Estimates for ideal, clean interfaces

Formula & Method & Work of interfacial separation [J m⁻²] \\
\hline
fcc Pt(111)/hexagonal PdTe(0001) & ML-estimated r2SCAN+rVV10 & 2.77 \\
Pnma Na2S5(110) on Fddd Ag2SO4(011) & ML-estimated r2SCAN+rVV10 & 0.74 \\
P42/mnm MoO2(001) on P-3m1 Ti2O(10-10) & ML-estimated r2SCAN+rVV10 & 4.61 \\
hexagonal Mo2GaC(0001)/tetragonal Hf2Ge(101) & ML-estimated r2SCAN+rVV10 & 4.39 \\